Approximate values: calculated results with some random noise added.

Question: For Hg0.125Cd0.875S0.5625Te0.4375/Hg0.375Cd0.625Se on ZnTe(110), what is the band offset VBM(Hg0.125Cd0.875S0.5625Te0.4375) − VBM(Hg0.375Cd0.625Se) in approximate HSE06+SOC? Answer: about -0.02 eV.
We report the approximate HSE06+SOC band offset VBM(In0.4375Al0.3125Ga0.25As0.4375P0.5625) − VBM(In0.5Al0.125Ga0.375As0.25P0.75) for an In0.4375Al0.3125Ga0.25As0.4375P0.5625/In0.5Al0.125Ga0.375As0.25P0.75 heterostructure, strained to GaAs (001) as 0.08 eV.
The short answer is that the approximate HSE06+SOC band offset VBM(In0.5Ga0.5Sb) − VBM(In0.375Al0.625Sb) for an InGaSb (In fraction 0.5)/InAlSb (In fraction 0.375) heterostructure, strained to In0.5Ga0.5Sb (001) is about 0.2 eV.
Note that the approximate dielectric-dependent hybrid+SOC band offset VBM(β-Al0.25Ga1.75O3) − VBM(β-Al0.25In0.25Ga1.5O3) for β-Al0.25Ga1.75O3/β-Al0.25In0.25Ga1.5O3 on β-Al0.25In0.25Ga1.5O3(−201) (remark: this method failed a lab check: barrier for holes) is -0.18 eV.
When a ZnSTe (Te fraction 0.125)/AlGaP (Al fraction 0.1875) heterostructure, strained to ZnS0.875Te0.125 (110) is treated with approximate HSE06+SOC, the band offset VBM(ZnS0.875Te0.125) − VBM(Al0.1875Ga0.8125P) is -0.4 eV.
According to approximate HSE06+SOC, the band offset VBM(In0.3125Al0.375Ga0.3125As) − VBM(Al0.125Ga0.875As0.375Sb0.625) for an In0.3125Al0.375Ga0.3125As/Al0.125Ga0.875As0.375Sb0.625 heterostructure, strained to InP (001) equals about -0.66 eV.
The approximate HSE06+SOC data give the band offset VBM(Al0.1875Ga0.8125As) − VBM(In0.375Ga0.625P) for an AlGaAs (Al fraction 0.1875)/InGaP (In fraction 0.375) heterostructure, strained to GaAs (001) as about 0.58 eV.
Density functional theory with approximate HSE06+SOC puts the band offset VBM(Hg0.125Cd0.875S) − VBM(Hg0.5625Cd0.4375S) for a HgCdS (Hg fraction 0.125)/HgCdS (Hg fraction 0.5625) heterostructure, strained to InP (001) at about -0.21 eV.
The approximate HSE06+SOC result for the band offset VBM(GaAs) − VBM(In0.125Ga0.875As0.25P0.75) of a GaAs/In0.125Ga0.875As0.25P0.75 heterostructure, strained to GaAs (110) is about 0.10 eV.
Approximate HSE06+SOC | In0.1875Ga0.8125As0.3125P0.6875/Al0.625Ga0.375As0.25P0.75 on GaAs(001) | band offset VBM(In0.1875Ga0.8125As0.3125P0.6875) − VBM(Al0.625Ga0.375As0.25P0.75) | 0.1 eV
In approximate HSE06+SOC, the band offset VBM(Ge) − VBM(GaP0.75Sb0.25) associated with a Ge/GaPSb (Sb fraction 0.25) heterostructure, strained to Ge (110) is 0.7 eV.
